crystal & method & remark & rigid work of separation [J/m²] \\
\hline
crystalline W3Ti on amorphous ZrO2 with 4.5 O/nm² between them & ML-r2SCAN & a learned potential made the glass & 3.68 \\
WSi$_3$/a-Al$_2$O$_3$ gate stack & ML-r2SCAN & a learned potential made the glass & 1.31 \\
Co$_3$Pt/a-HfO$_2$ gate stack, interfacial oxygen 4.5 nm⁻² & ML-r2SCAN & a learned potential made the glass & 2.55 \\
N$_3$Y/a-Al$_2$O$_3$ gate stack & ML-r2SCAN & a learned potential made the glass & 1.74 \\
crystalline Zr$_3$MoN$_4$/a-ZrO$_2$ gate stack & ML-r2SCAN & a learned potential made the glass & 2.73 \\
Sb$_3$Ti/a-HfO$_2$ gate stack & ML-r2SCAN & a learned potential made the glass & 0.76 \\
AlAg/a-SiO$_2$ gate stack & ML-r2SCAN & a learned potential made the glass & 0.35 \\
crystalline IrNb/a-ZrO$_2$ gate stack, interfacial oxygen 2 nm⁻² & ML-r2SCAN & a learned potential made the glass & 4.20 \\
BaCu on amorphous ZrO2 & ML-r2SCAN & a learned potential made the glass & 2.54 \\
MoY on amorphous HfO2 & ML-r2SCAN & a learned potential made the glass & 3.38 \\
largely disordered BeHf on amorphous HfO2 with 2 O/nm² between them & ML-r2SCAN & a learned potential made the glass & 3.98 \\
crystalline ScTa/a-HfSiO$_4$ gate stack & ML-r2SCAN & a learned potential made the glass & 3.45 \\
largely disordered Y3Rh on amorphous HfO2 with 7 O/nm² between them & ML-r2SCAN & a learned potential made the glass & 3.77 \\
Ti$_3$Rh/a-ZrO$_2$ gate stack, interfacial oxygen 4.5 nm⁻² & ML-r2SCAN & a learned potential made the glass & 4.21 \\
Sb3Tl on amorphous ZrO2 & ML-r2SCAN & a learned potential made the glass & 0.34 \\
OsZr/a-HfSiO$_4$ gate stack, interfacial oxygen 2 nm⁻² & ML-r2SCAN & a learned potential made the glass & 2.49 \\